Output of a DFT surrogate for possibly hypothetical materials (not calculations):

InRhSb (Pbca, #61) by ML-DFT-r2SCAN => shear modulus 48.0 GPa
Si(111)/TiAl<sub>2</sub> interface by ML-r²SCAN with HSE06 band edges (remark: this method failed a lab check) => electron barrier 0.34 eV
Ga<sub>3</sub>Mg<sub>10</sub>Pd<sub>6</sub>Pt (I4/m, #87) by ML-DFT-r2SCAN => bulk modulus 89 GPa
Li<sub>8</sub>O<sub>7</sub> (P-6m2, #187) by ML-DFT-r2SCAN => mean lattice thermal conductivity with one isotope of each element at 300 K by the Boltzmann equation in r2SCAN 4.3 W/(m K)